These calculated values have been blurred a little, so none is exact.

Approximate HSE puts the E(2+/+) - E_VBM for Au on Si's site next to Ga on Si's site in diamond cubic Si (Fd-3m) (remark: at or just beyond a band edge in HSE06) at about 0.23 eV.
For a Zr atom occupying an Al lattice site neighboring a missing Al atom in 2H-AlN, the approximate HSE E(+/0) - E_VBM is about 1.0 eV.
Modelling an Al atom occupying a Mg lattice site neighboring a missing O atom in periclase (MgO) with approximate PBE0, one finds that the E(3+/2+) - E_VBM is 2.49 eV.
Method: approximate HSE; property: E(3+/2+) - E_VBM; structure: a N atom occupying an O lattice site in theta-Al2O3; value: 0.89 eV.
Based on approximate r²SCAN, the E(+/0) - E_VBM for a N atom occupying an O lattice site neighboring a Zr atom occupying an Al lattice site in sapphire (Al2O3) is estimated at about 1.68 eV.
Approximate r²SCAN E(-/2-) - E_VBM for a C atom occupying an Al lattice site neighboring a Ca atom occupying an Al lattice site in α-Al2O3 (R-3c, rhombohedral): about 4.9 eV.
The table lists the approximate HSE E(-/2-) - E_VBM for a Hf atom occupying an Y lattice site neighboring a N atom occupying an O lattice site in bixbyite Y2O3 (remark: at or just beyond a band edge in HSE06) as about 5.9 eV.
The value we adopt for the approximate PBE0 E(4-/6-) - E_VBM of a C atom occupying a Si lattice site neighboring an O interstitial in beta-Si3N4 (remark: C_Si–O_i(-4) can rearrange into a lower defect; some electrons of C_Si–O_i(-4) may be the host's own; C_Si–O_i(-4) may not be converged; some electrons of C_Si–O_i(-6) may be the host's own; C_Si–O_i(-6) may not be converged; C_Si–O_i can rearrange into a lower defect) is about 6.19 eV.
Checked the approximate PBE0 E(-/2-) - E_VBM for a C atom occupying an O lattice site neighboring a Zr atom occupying a Si lattice site in α-quartz SiO2 (remark: C_O–Zr_Si(-1) has rearranged away from the named sites; C_O–Zr_Si(-2) has rearranged away from the named sites) and got about 5.0 eV.
The E(0/-) - E_VBM obtained with approximate PBE0 for a Mg atom occupying a Sc lattice site neighboring a missing Sc atom in cubic Sc2O3 (Ia-3, cubic) is 1.87 eV.
Density functional theory with approximate r²SCAN puts the E(0/2-) - E_VBM for Mg on Al's site next to interstitial H in wurtzite AlN (P63mc) at 3.60 eV.
Entry for a F atom occupying an O lattice site neighboring a N atom occupying an O lattice site in beta-Ga2O3 (C2/m, monoclinic) (remark: F_O–N_O(+4) may not be converged): approximate HSE E(4+/2+) - E_VBM = about 0.78 eV.
[approximate PBE0] The E(+/0) - E_VBM for a C atom occupying a Si lattice site neighboring a Hf atom occupying a Si lattice site in beta-Si3N4 (P63/m, hexagonal) is about 0.78 eV.
